Compound & Theory & Volumetric mass density [g/cm³] \\
\hline
amorphous Ga20Ge15Se57Te8 & an ML model of a learned potential & 4.47 \\
non-crystalline Al$_2$O$_3$-Ta$_2$O$_5$-Bi$_2$O$_3$ (30 mol% Ta$_2$O$_5$ and 15 mol% Bi$_2$O$_3$, balance Al$_2$O$_3$) & an ML model of a learned potential & 5.25 \\
non-crystalline Te$_{39}$S$_{26}$Ge$_{17}$Si$_{13}$Sb$_5$ & an ML model of a learned potential & 4.04 \\
non-crystalline Se$_{40}$Ga$_{31}$S$_{16}$As$_{13}$ & an ML model of a learned potential & 4.22 \\